# Values estimated by a neural network for materials that may not exist (not calculations)

Compound; Space group; System; Method; Remark; Result
non-crystalline germanium-arsenic-selenium (20 at.% Ge, 28 at.% As and 52 at.% Se); -; -; ML-r2SCAN with HSE06's shift; "a learned potential made the glass; this method failed a lab check"; estimated optical band gap (Tauc) 1.42 eV
monolayer MoSSe (S side down) on Rh(111); -; -; ML-r2SCAN+rVV10; -; rigid work of separation 1.65 J m-2
SrMgPt2O6; C2/c; -; ML-HSE06 hybrid DFT; -; high-frequency dielectric constant ε_∞ 4.63
TiO2; I41/amd; interstitial H; ML-HSE06 hybrid DFT; further charges may be stable; (+/0) CTL above the VBM 3.68 eV
bilayer TiCl₂; -; -; ML-r2SCAN+rVV10; this method failed a lab check; W_sep 0.198 J m-2
barium zinc sulfide Ba₃ZnS₄; R3̄c; -; ML-r2SCANh; -; high-frequency dielectric constant ε_∞ 4.63
Mg₂GeTe₄; I4̄; (001) slab, from the bulk band edges; ML-HSE06 hybrid DFT; -; ionisation energy 5.95 eV
amorphous Si79Y17Al4 oxide; -; -; ML-r2SCAN meta-GGA; a learned potential made the glass; estimated band gap including tail states 4.84 eV
P-3m1 Pr2O3(0001) on Pn-3m Cu2O(110); -; -; ML-r2SCAN+rVV10 with HSE06 band edges; 4f levels left out; valence band step from Cu₂O to Pr₂O₃ -1.89 eV
InScTe3; Cc; In vacancy, in the growth that favours it most; ML-r2SCAN+rVV10 with HSE06 band edges; further charges may be stable; defect formation energy with E_F halfway between the VBM and CBM 1.08 eV
InₓGa₁₋ₓP (x = 0.5)/GaSb grown on GaAs(001); -; -; ML-HSE06 + spin-orbit coupling; this method failed a lab check; conduction band step from In₀.₅Ga₀.₅P to GaSb 0.01 eV
LiNbO₃ (LN); R3c; interstitial H atom; ML-DD-RSH-CAM; further charges may be stable; (+/0) CTL above the VBM 5.03 eV
Zr₅CrNi₆BAs₅; P2₁/m; -; ML-r2SCAN meta-GGA; -; formation enthalpy -0.84 eV/atom
NpTeO₆; R3̄; -; ML-r2SCAN meta-GGA; -; static dielectric constant 21.6
As-doped Au at 700 K; -; -; ML-r2SCAN meta-GGA; -; free energy of solute segregation to grain boundaries -0.38 eV
β-Al₀.₂₅In₀.₅Ga₁.₂₅O₃/β-(InₓGa₁₋ₓ)₂O₃ (x = 0.25) grown on β-Ga₂O₃(2̄01); -; -; an ML model of a dielectric-dependent hybrid + spin-orbit coupling; this method failed a lab check; conduction band step from β-Al₀.₂₅In₀.₅Ga₁.₂₅O₃ to β-In₀.₅Ga₁.₅O₃ -0.13 eV
RhPtAlZn; F-43m; (331) surface; ML-r2SCAN meta-GGA; -; surface energy σ 1.69 J m-2
AgGaGeS₄ (silver gallium germanium sulfide); P2₁/c; Mg atom occupying a Ga lattice site; ML-HSE06 hybrid DFT; further charges may be stable; (0/-) CTL above the VBM 0.41 eV
lithium bismuth oxide LiBiO₂; Ibam; -; ML-r2SCAN and HSE06; -; static dielectric constant 17.8
LaNi₂Zn₃ intermetallic; P6/mmm; -; ML-r2SCAN meta-GGA; -; plasma frequency 4.79 eV
Cd₄TeSe₃; P4̄3m; (Cd_Te + Te_Cd) defect complex, charge: 0; ML-r2SCAN+rVV10; -; ΔE for site exchange of a nearby atom pair 4.56 eV
hafnium niobium sulfide HfNbS; P4/nmm; (102) slab; ML-r2SCAN+D4; -; surface energy σ 1.66 J m-2
non-crystalline germanium-antimony-tellurium-selenium (18 at.% Ge, 21 at.% Sb, 23 at.% Te and 38 at.% Se); -; -; ML-r2SCAN+D3; a learned potential made the glass; ΔE_form -0.10 eV/atom
ZnGeAs₂(110)/NaI(100) heterojunction; -; -; ML-r2SCAN+rVV10 with HSE06 band edges; -; valence band step from NaI to ZnGeAs₂ 1.42 eV
zinc hafnium fluoride ZnHfF₆; R3̄; -; ML-r2SCAN+U; -; m_e* 0.58 m_e
ML PdSe₂/Pd(110) interface; -; -; ML-r2SCAN+rVV10 with HSE06 band edges; this method failed a lab check; n-type Schottky barrier height 1.05 eV
Pm-3m Fe4N(100) on P-3m1 CaZn2As2(10-11); -; -; ML-r2SCAN+rVV10 with HSE06 band edges; this method failed a lab check; n-type Schottky barrier height 0.63 eV
HoRh(110) grown on CuAlS₂(101); -; -; ML-r2SCAN+rVV10; this method failed a lab check; ideal work of separation 1.88 J m-2
AlGaAs₂(001) covered by MoRh₃; -; -; ML-r2SCAN with HSE06 band edges; this method failed a lab check; n-type Schottky barrier height 0.96 eV
lithium calcium germanide LiCa₂Ge₃; Pnnm; -; ML-r2SCAN meta-GGA; -; formation enthalpy -0.61 eV/atom
amorphous Ta84S16 oxide; -; -; ML-r2SCAN+rVV10; a learned potential made the glass; tensile modulus 81 GPa
BaGe₂P₂; P4₂mc; O atom occupying a P lattice site; ML-r2SCAN with HSE06 band edges; further charges may be stable; (+/0) CTL above the VBM 0.83 eV